ML-DFT (r2SCAN) gives K3YTi2O7 (space group Pc) (remark: without LO-TO splitting) a highest optical phonon frequency at Γ of 815 1/cm.
ML-r²SCAN with HSE06 band edges predicts that Sr on Se's site in Mg2ZnSe2S (space group Cmc21) (remark: further charges may be stable) has a donor level (1+/0) above Ev of 2.67 eV.
ML-r²SCAN with HSE06's shift gives melt-quenched amorphous 80Ta2O5-20Al2O3 (mol%) (remark: a learned potential made the glass; this method failed a lab check) a predicted E_Tauc of 4.74 eV.
ML-hybrid DFT (HSE06) gives an In interstitial in Ba2CuInS4 (space group Pna2_1) (remark: further charges may be stable) an acceptor level (0/1-) above Ev of 1.99 eV.
ML-r²SCAN+rVV10 predicts that digallium selenide (space group P-3m1) has a predicted VBM–CBM gap of 0.00 eV.
ML-r²SCAN+rVV10 predicts that Al4GeSb2Te (space group I-42m) has a heat of formation of -0.23 eV atom⁻¹.
ML-DFT (r2SCAN) predicts that Sr3In3Li2 (space group Cmcm) has a bulk modulus B of 25.8 GPa.
ML-r²SCAN+rVV10 with HSE06 band edges predicts that a film of P4mm BaTiO3(110) on Fm-3m BaF2(110), coincidence cell 2 has a ΔEv (BaTiO3 relative to BaF2) of 3.12 eV.
ML-DFT (r2SCAN) gives a neutral vacant Ta site in Ta2Re (space group Pnnm) (at the Ta-rich extreme) an energy of formation of 4.11 eV.
ML-r²SCAN+rVV10 predicts that melt-quenched amorphous 66GeO2-34ZrO2 (mol%) (remark: a learned potential made the glass) has a mass per unit volume of 4.44 g/cm^3.
ML-r²SCAN and r²SCAN+rVV10 predicts that Sr3SiO (space group Pnma) has an electronic dielectric constant of 11.6.
ML-r²SCAN+rVV10 with HSE06 band edges gives antisite Se on the S sublattice in GeSeS (space group P2_1/c) (remark: further charges may be stable) a donor level (1+/0) above Ev of 0.17 eV.
ML-DFT (r2SCAN) gives Y2MgV3Sb4 (space group P-4m2) a predicted VBM–CBM gap of 0.00 eV.
ML-r²SCAN with HSE06 band edges predicts that W/ZnO(0001) (remark: this method failed a lab check) has an electron Schottky barrier of -0.57 eV.
ML-DFT (r2SCAN) gives the (3 1 0) surface plane of TiSc4N5 (space group I4/m) a ΔE_F* (r2SCAN) of -1.65 eV.
ML-DFT (r2SCAN) predicts that the (01-18) surface of ThZn2Fe9 (space group R-3m) has a WF of 3.88 eV.